Approximate values from a learned model for real and hypothetical materials (not calculations)

Calculations on amorphous Ag4Te66Se30 with ML-DFT-r2SCAN (remark: a learned potential made the glass) yield a static dielectric constant of 33.3.